Predictions of a model fitted to DFT for materials that may not exist (not calculations):

[ML-r2SCAN with HSE06's shift] glassy Hf–As–Sb–Te (24 at.% Hf, 13 at.% As, 5 at.% Sb and 58 at.% Te) (remark: a learned potential made the glass; this method failed a lab check): estimated Tauc gap = 1.15 eV
[ML-DFT (r2SCAN)] BaAgGa2Ge (space group Imm2): phonon-limited resistivity at 300 K = 30.2 μΩ cm
[ML-DFT (r2SCAN)] InZn₂PN₄ (101̄0) surface (space group P3₁21): ionization energy = 4.94 eV
[ML-r2SCAN+U on a learned potential's paths] AcFe₂PaO₈ (space group I4̄m2), migration of the O interstitial, ion charge: -2, path: the easiest: migration barrier = 0.96 eV
[ML-DFT (r2SCAN)] Ba₂Pt₆ZnBe (space group R3̄m): bulk modulus = 113 GPa
[ML-hybrid DFT (HSE06)] Ga₂O₃ (space group P3̄m1), interstitial Ga (Gaᵢ) (remark: further charges may be stable): transition level above valence band (+1/0) = 4.18 eV
[an ML model of a learned potential] amorphous As75Mg16Ti9 oxide: density = 3.56 g/cm³
[ML-DFT (r2SCAN)] melt-quenched amorphous Fe–Zr–B (73 at.% Fe, 17 at.% Zr and 10 at.% B) (remark: a learned potential made the glass): formation energy = 0.03 eV/atom
[ML-r2SCAN+rVV10] SrHf(BO₃)₂ (space group R3̄c): mean lattice thermal conductivity with one isotope of each element at 300 K by the Boltzmann equation in r2SCAN = 4.2 W/(m K)
[ML-r2SCAN+rVV10] LiKSb (space group Pnma): bulk modulus = 21.5 GPa
[ML-r2SCAN+rVV10] FeCl₂ bilayer (remark: this method failed a lab check): work of separation = 0.207 J/m²
[ML-DFT (r2SCAN)] glassy InSiOx (In:Si = 63:37) (remark: a learned potential made the glass): static dielectric constant = 11.1
[ML-DFT (r2SCAN)] Rb3LaAc2O6 (space group C2/m): mean electron mass = 0.52 m_e
[ML-r2SCAN with HSE06 band edges] zircon-type TbAsO₄, Pr substituting for Tb (PrTb), in the growth that favours it most (remark: further charges may be stable): formation energy with Fermi level in mid gap = 0.02 eV
[ML-r2SCANh] Ge₃TiSn₄O₁₂ (space group Pm): static permittivity = 15.7
[ML-r2SCAN+rVV10 with HSE06 band edges] Zn(0001) deposited on LaOBr(001): electron barrier = 1.53 eV